ML-DFT (r2SCAN) gives crystalline MoN on amorphous HfSiO4 (remark: a learned potential made the glass; this method failed a lab check) an effective workfunction Φ_eff of 4.4 eV.

ML-DFT (r2SCAN) gives the interface between NbW and amorphous Al2O3 (remark: a learned potential made the glass; this method failed a lab check) an effective workfunction Φ_eff of 3.9 eV.

ML-DFT (r2SCAN) predicts that the interface between Cd3Sn and amorphous SiO2 (remark: a learned potential made the glass; this method failed a lab check) has an effective workfunction Φ_eff of 4.0 eV.

ML-DFT (r2SCAN) gives the interface between AlLa and amorphous HfO2, with 7 interfacial O atoms per nm² (remark: a learned potential made the glass; this method failed a lab check) an effective workfunction Φ_eff of 3.3 eV.

ML-DFT (r2SCAN) gives the interface between Mo3Ir and amorphous HfO2 (remark: a learned potential made the glass; this method failed a lab check) an effective workfunction Φ_eff of 4.0 eV.

ML-DFT (r2SCAN) predicts that the interface between largely disordered HfNi and amorphous Al2O3 (remark: a learned potential made the glass; this method failed a lab check) has an effective workfunction Φ_eff of 3.7 eV.

ML-DFT (r2SCAN) gives CaMn on amorphous HfO2 (remark: a learned potential made the glass; this method failed a lab check) an effective workfunction Φ_eff of 3.2 eV.

ML-DFT (r2SCAN) predicts that the interface between Mo3Tl and amorphous ZrO2 (remark: a learned potential made the glass; this method failed a lab check) has an effective workfunction Φ_eff of 4.1 eV.

ML-DFT (r2SCAN) gives the interface between AuMo and amorphous Al2O3 (remark: a learned potential made the glass; this method failed a lab check) an effective workfunction Φ_eff of 4.5 eV.

ML-DFT (r2SCAN) gives the interface between Tc3Sr and amorphous HfO2 (remark: a learned potential made the glass; this method failed a lab check) an effective workfunction Φ_eff of 3.3 eV.

ML-DFT (r2SCAN) predicts that the interface between largely disordered SrTa and amorphous Al2O3, with 4.5 interfacial O atoms per nm² (remark: a learned potential made the glass; this method failed a lab check) has an effective workfunction Φ_eff of 3.0 eV.

ML-DFT (r2SCAN) gives the interface between SiW and amorphous SiO2 (remark: a learned potential made the glass; this method failed a lab check) an effective workfunction Φ_eff of 4.4 eV.

ML-DFT (r2SCAN) predicts that the interface between GaMn and amorphous HfO2, with 4.5 interfacial O atoms per nm² (remark: a learned potential made the glass; this method failed a lab check) has an effective workfunction Φ_eff of 4.5 eV.

ML-DFT (r2SCAN) predicts that crystalline PtW on amorphous HfO2 with 4.5 O/nm² between them (remark: a learned potential made the glass; this method failed a lab check) has an effective workfunction Φ_eff of 5.0 eV.

ML-DFT (r2SCAN) gives HfPt on amorphous SiO2 (remark: a learned potential made the glass; this method failed a lab check) an effective workfunction Φ_eff of 3.9 eV.

ML-DFT (r2SCAN) gives the interface between Re3Co and amorphous HfO2 (remark: a learned potential made the glass; this method failed a lab check) an effective workfunction Φ_eff of 4.2 eV.